Calculated results with some random noise added

{"formula": "SiC", "case": "interstitial Zn in charge state 0, 4H", "xc": "approximate r2SCAN", "migration energy (within the (0 0 1) plane) [eV]": 0.31}
{"formula": "HfO2", "sg": "P21/c", "case": "interstitial S atom [+2], monoclinic", "xc": "approximate HSE06", "rate-limiting migration barrier (within the (1 0 0) plane) [eV]": 2.47}
{"formula": "In2O3", "sg": "Ia-3", "case": "interstitial As diffusion, bixbyite, charge +5", "xc": "approximate r2SCAN", "remark": "r2SCAN's barrier changed by -0.31 eV from the smaller supercell to the larger, so it may not be converged in the cell's size; In r2SCAN a form with the displaced host atom further from the guest, or the host further rearranged, lies up to 0.2 eV below the lowest compact form", "energy barrier for diffusion (excluding formation) (in all three dimensions) [eV]": 1.71}